Learned estimates of DFT results for known or invented materials (not calculations)

A neutral O vacancy in AgAl5O9 (silver aluminum oxide) (P-3) was studied in ML-hybrid DFT (HSE06), where its change of the net moment by a vacancy equals -0.027 μB.